Estimates, from a fitted model

# ML-estimated Debye temperature [K]; ML-estimated temperature of fusion [K]; ML-estimated formation enthalpy [eV per atom]; ML-estimated bulk modulus [GPa]; ML-estimated highest zone-centre phonon frequency [meV]
Eu2 S3: 264 1800 -2.2 81 35.1
Hf2 Mo1 Ti1: 193 1800 -0.10 116 30.3
Ir1 Mg1: 323 1800 -0.31 156 38.1
Bi1 Te3: 151 790 -0.12 33.0 18.3
CsCu3Ru4O12: 440 1400 -1.1 194 81.7
ErCdPd0.04Cu3.96: 276 1200 -0.25 109 32.9
Ir0.72Al0.18Sb0.84Se (P213): 273 1500 -0.54 111 40.2
Ru4 Sb12 Tm1: 263 1400 -0.33 102 29.9
La1 Ni1 O1: 276 1800 -2.0 103 52.2
Ba2 Ir1 Lu1 O6: 387 2300 -2.7 159 93.2
Na$_{0.4}$LaTe$_{1.2}$S$_{0.8}$: 193 1400 -1.8 41.2 32.1
Ga1 Ni2 Sn2: 293 1100 -0.31 112 31.3
Al1 Mo1 Si1: 591 2000 -0.44 175 55.7
Ta$_{0.97}$Hf$_{0.03}$: 258 3100 -0.03 197 23.1
Co1 Re4: 393 2500 -0.07 343 26.7
Au3 Ce2 Si5: 282 1500 -0.61 109 45.9
As1 Au1 Y1: 250 1700 -1.0 94 24.6
cubic Nb$_{0.76}$Ti$_{0.04}$CoSb (F$\bar{4}$3m): 362 1600 -0.36 144 36.4
YMn2Ni2N: 384 1500 -0.62 128 59.0
In0.96Ga0.04P: 306 1300 -0.35 69 41.0
tetragonal Fe1 Ni8 (I4/mmm): 455 1700 -0.07 188 36.9
Mg7 O6 Yb4: 422 1800 -2.3 92 54.5
Pb$_{0.81}$Cd$_{0.19}$Te: 166 1100 -0.37 40.6 7.65
Cs2 Ni1 Sb2: 129 950 -0.48 17.6 32.8